Approximate values from a learned model for known or invented materials (not first-principles results):

Ga15IrS8Se16 (space group Cm); ML-HSE06; estimated band gap 2.09 eV
Sn3SiO5 (space group C2); ML-r2SCAN+rVV10; estimated band gap 1.63 eV
Ge9Sb6Se8Te77 glass; an ML model of a learned potential; density 5.57 g/cm³
AlAs (space group F-43m), Na interstitial defect; an ML model of the study of a defect (r2SCAN+rVV10, against HSE06's band edges) (remark: further charges may be stable); defect's formation energy in mid-gap, under the growth that favours it 1.12 eV
Mg2Ni3O5 (space group Immm); ML-r2SCAN+U (remark: without LO-TO splitting); top optical phonon 562 cm⁻¹
TiSi2(010) (Cmcm) on BaHI(001); ML-r2SCAN+rVV10 with HSE06 band edges (remark: this method failed a lab check); electron barrier 0.81 eV
Ba3Bi2CaGd4O13 (space group Cm); ML-HSE06, on the structure from r2SCAN+U+rVV10; electronic permittivity 4.30
SeSn2Te (space group R3m); ML-r2SCAN and r2SCAN+rVV10; electronic permittivity 17.0
La0.5Y0.5Ga0.25Sc0.75O3/La0.5Y0.5ScO3 on Y0.5Bi0.5Ga0.25Lu0.75O3(001); an ML model of a dielectric-dependent hybrid + SOC (remark: this method failed a lab check); hole barrier from the first layer into the second 0.00 eV
I in hcp Co at 650 K; ML-r2SCAN; free energy of segregation to grain boundaries -1.15 eV
CaF3Na (space group Pnma), F-site vacancy; ML-HSE06 (remark: further charges may be stable); transition level above valence band (+1/0) 7.29 eV
InAs0.125P0.4375Sb0.4375/Al0.1875Ga0.8125Sb on InAs(001); ML-HSE06 + SOC (remark: this method failed a lab check); electron barrier from the first layer into the second 0.64 eV
AlSb(001)/LaPd5 interface; ML-r2SCAN with HSE06 band edges (remark: this method failed a lab check); electron barrier 0.91 eV
GdInO8Si2Zn (space group C2/c); ML-r2SCAN; mean electron mass 0.45 electron masses
film of Ru3Ir on amorphous ZrO2; ML-r2SCAN (remark: a learned potential made the glass; this method failed a lab check); effective work function 4.55 eV
Mg2O4Si(110) surface (space group Pnma), from the bulk band edges; ML-r2SCAN+U; ionization potential 8.00 eV
GaSe(0001) (P6_3/mmc)/ScPt3(111); ML-r2SCAN+rVV10 (remark: this method failed a lab check); work of separation 0.96 J/m²
GaN(10-10)/ReO3 interface; ML-r2SCAN with HSE06 band edges (remark: this method failed a lab check); electron barrier 1.25 eV
amorphous Hf64Ba33Se3 oxynitride with 50% N; ML-r2SCAN (remark: a learned potential made the glass); static dielectric constant 18.4
ScW4O12 (space group C2/m); ML-r2SCAN+U; shear modulus 96 GPa
N2ScY (space group P4/mmm); ML-r2SCAN; shear modulus 143 GPa
IrLa2O14SiTa3 (space group P-1); ML-r2SCAN; shear modulus 67 GPa
Sc3Ti2Zn3Ir2W2 (space group I-4m2); ML-r2SCAN; plasma frequency 2.36 eV
Ca12Pd25Sc18(011) surface (space group Immm); ML-RPBE; adsorption energy of O by RPBE -2.37 eV